crystal, symmetry, functional, cohesive energy with SOC [eV per atom]
Ag₄PtSn₁₀, #166, ML-r²SCAN, 3.1
ScZrPdCu, #216, ML-r²SCAN, 4.9
Ni₆Sn₂S, #189, ML-r²SCAN, 4.2
Ca₄Mg₂Zn₁₅Cd₆Pd₅, #6, ML-r²SCAN, 2.3